Estimated by a model fitted to DFT

{"formula": "cubic Co2MnSi(111) on a rhombohedral MgAl2Se4(0001) substrate", "xc": "estimated r2SCAN+rVV10", "remark": "this method failed a lab check: work of separation", "work per unit area to separate the interface into two free surfaces [J m-2]": 0.84}
{"formula": "Fdd2 Y3Ge5(001) on R-3m RbDyO2(0001)", "xc": "estimated r2SCAN+rVV10", "remark": "this method failed a lab check: work of separation", "work per unit area to separate the interface into two free surfaces [J m-2]": 0.35}